All results below come from a machine-learned surrogate that estimates what the named method would give; none is a calculation or measurement. Some random noise has been added.

With surrogate HSE06 hybrid DFT, the interstitial detachment energy (cost of moving the added interstitial far from the cluster, all species neutral) for a dopant-vacancy complex of composition SeV in diamond-cubic Ge (Fd-3m) with Ag at an interstitial site attached is 3.2 eV.
The surrogate HSE06 hybrid DFT data give the binding energy of the complex (positive means attraction) for neutral pair from neutral constituents for the (O_Se–Co_i) defect complex in 2H-tungsten(IV) selenide as about 0.2 eV.
For the (Zrᵢ–H_Si) defect complex in zincblende Si₀.₅Ge₀.₅ (an ordered alloy), surrogate HSE06 hybrid DFT gives the binding energy (neutral defects, isolated defects minus complex) as 2.61 eV.
The work of separation for an overlayer of Y (0001) on MoB (112) (α-MoB structure) with C impurities at 1.2e15 cm⁻² at the buried interface (remark: this method has passed no lab check, and failed one on pairs that react), according to surrogate r2SCAN+rVV10, is about 2.5 J/m2.
The value we adopt for the surrogate HSE06 hybrid DFT binding energy of the complex for neutral pair from neutral constituents (> 0 is attractive) of interstitial Hf next to interstitial Ru in wurtzite BeO (P63mc) is 0.6 eV.
For the binding energy E_b (positive = bound) for neutral defects for Na on Si's site next to Pd on Ge's site in zinc-blende SiGe (F-43m, an ordered alloy), the surrogate HSE06 hybrid DFT value is 1.6 eV.
If you need the bulk-to-interface segregation energy for Zr5Ge3 (Mn5Si3 type) on Si (100) with a single In atom replacing Si at the interface (remark: an idealized interface), surrogate r2SCAN meta-GGA gives about -2.65 eV.
The surrogate HSE06 hybrid DFT number for the binding energy (positive if they attract) (between neutral defects) of a complex of a S interstitial defect and substitutional vanadium on the N site in sinoite (disilicon dinitride oxide) is about 2.4 eV.
Within surrogate HSE06 hybrid DFT, the binding energy for neutral pair from neutral constituents (> 0 is attractive) for Al in an interstitial position complexed with an As vacancy defect in zinc-blende boron arsenide comes to 5.6 eV.
The short answer is that the surrogate r2SCAN meta-GGA bulk-to-interface transfer energy (dopant energy at the best interface site minus that in the semiconductor) for Ga on a host lattice site where Hf3Si2 (U3Si2 type) meets Si (100) (remark: an idealized interface) is about -1.2 eV.
System: a Ti–Ti defect pair (Tiᵢ–Tiᵢ) in cubic ZnSe; functional: surrogate HSE06 hybrid DFT; E_bind (positive if bound) for neutral pair from neutral constituents: about 1.2 eV.
For substitutional W next to Nb at an interstitial site in diamond-cubic germanium (Fd-3m, cubic), the E$_{bind}$ (isolated defects minus complex) for neutral defects at the surrogate HSE06 hybrid DFT level of theory is 2.5 eV.
In surrogate r2SCAN meta-GGA, the best-site segregation energy associated with substitutional B on the Si site at the junction of V3B2 and SiGe (100) (remark: an idealized interface) is -1.9 eV.
What does surrogate r2SCAN meta-GGA give for the segregation energy (best interface site versus semiconductor bulk, negative values favour pile-up) of an extra S atom between lattice sites sitting between the Tl (hcp) film and the SiGe (110) surface (remark: an idealized interface)? -3.1 eV.
The surrogate HSE06 hybrid DFT result for the complex binding energy for neutral pair from neutral constituents (positive means attraction) of the Te_Si-Ge_Si complex in silicon-I is 0.38 eV.
For a substitutional Ba impurity at the Hf site complexed with interstitial O in monoclinic HfO₂ (P2₁/c, no. 14), we find the surrogate HSE06 hybrid DFT binding energy Eb (energy cost of separating the pair) for neutral pair from neutral constituents to be about 0.87 eV.
Modelling Nb (110) bonded to Ti-terminated Ti2AlN (0001) (211 MAX structure) with 3.9 atoms/nm² of Cl in between (remark: this method has passed no lab check, and failed one on pairs that react) with surrogate r2SCAN+rVV10, one finds that the film-substrate work of separation (including relaxation, with the impurity remaining on the surface where it is more stable) is about 2.23 J/m2.
Result for Na at an interstitial site at the Si (111) face beneath a layer of Y5Ge3 (remark: an idealized interface), surrogate r2SCAN meta-GGA level, segregation energy (minimum dopant energy over interface sites minus its energy within the semiconductor): -1.18 eV.
